Calculated results with some random noise added

Calculations on one Y atom in place of a host Al atom paired with Y on the Al sublattice at nearest-neighbour distance in α-Al2O3 with approximate HSE06 yield a E_C − ε(+1/0) of 7.17 eV.